Calculated results with some random noise added

The (Sc_Hf–La_Hf) defect complex in orthorhombic HfO₂ [Pca2₁] was studied in approximate HSE06 (remark: the host may rearrange around La_Hf–Sc_Hf(+2); the host may rearrange around La_Hf(+1); the host may rearrange around Sc_Hf(+1)), where its association energy ((La_Hf–Sc_Hf)[2+] formed from La_Hf[+] + Sc_Hf[+], energy released on pairing) equals 0.81 eV.